| compound | space group | theory | ionization energy [eV] |
|---|---|---|---|
| (100)-oriented Li3TaTe4 surface | P-43m | ML-r2SCAN | 4.67 |